Estimates from a network trained on simulations for materials that may not exist (not first-principles results):

Calculations on BCF6K [#14] with ML-r²SCAN (remark: without LO-TO splitting) yield a highest-frequency Γ mode without LO–TO splitting of 1515 cm-1.
With ML-r²SCAN, we obtain for Cu4SnSr [#216] (remark: without LO-TO splitting) a highest-frequency Γ mode without LO–TO splitting of 228 cm-1.